| Crystal | Symmetry | System | Method | Remark | Result |
|---|---|---|---|---|---|
| Sr3Pd6Pt8Au4 | P-3m1 | - | ML-r²SCAN | - | Drude plasma energy ħΩ_p 3.2 eV |
| In0.75Ga0.25As0.4375P0.5625/AlAsSb (Sb fraction 0.3125) grown on InP(001) | - | - | ML-HSE06 + spin-orbit coupling | this method failed a lab check | conduction-band offset (AlAs0.6875Sb0.3125 minus In0.75Ga0.25As0.4375P0.5625) 0.6 eV |
| amorphous germanium-silicon-selenium (27 at.% Ge, 14 at.% Si and 59 at.% Se) | - | - | ML-HSE06 | a learned potential made the glass | estimated band gap (tail states excluded) 2.3 eV |
| Zr4Ti4CSe10N | P4mm | - | ML-r²SCAN | - | estimated E_g 0.0 eV |
| Ca2PtAu | Fm-3m | - | ML-r²SCAN | - | estimated E_g 0.0 eV |
| (11-1)-oriented Te2Rh2Sb surface | C2/c | - | ML-r²SCAN | - | surface energy per unit area 0.6 J/m2 |
| BaLa2GeO7 | P2_1/c | - | ML-r²SCAN | - | average electron effective mass 3 m0 |
| Mo5Pt2Mg3 | R-3m | - | ML-r²SCAN | - | intrinsic resistivity at 300 K 39 micro-ohm cm |
| Al6Si7Hg3Ge2As12P8 | I-4 | As on Si's site | ML-r²SCAN+rVV10 with HSE06 band edges | further charges may be stable | (+1/0) charge transition level above the VBM 1.2 eV |
| amorphous Si-B-Ta-W-O (cation ratio Si:B:Ta:W = 61:24:9:6) | - | - | ML-r²SCAN with HSE06's shift | a learned potential made the glass; this method failed a lab check | estimated E_Tauc 5.3 eV |
| MgIn6Cu3AgSe12 | P1 | neutral vacant silver site, Ag-rich | ML-r²SCAN+rVV10 | - | defect formation enthalpy ΔH_f 0.5 eV |
| TlSr2NbO6 | P2_1/c | neutral vacant oxygen site, O-rich | ML-PBEsol | - | defect formation enthalpy ΔH_f 2.5 eV |
| Ca16Al24Cu7Ni | P2_1 | - | ML-r²SCAN | - | G 41 GPa |
| Cd0.25Mg0.75Se0.6875Te0.3125/In0.75Al0.25Sb0.4375P0.5625 grown on Hg0.25Mg0.75Se(001) | - | - | ML-HSE06 + spin-orbit coupling | this method failed a lab check | valence-band offset (Cd0.25Mg0.75Se0.6875Te0.3125 minus In0.75Al0.25Sb0.4375P0.5625) -1.0 eV |
| (110)-oriented L21 Cu2ZrIn surface | - | - | ML-r²SCAN | - | work function Φ 4.4 eV |
| Fe2NbGa | P4/mmm | - | ML-r²SCAN | - | Drude plasma energy ħΩ_p 2.6 eV |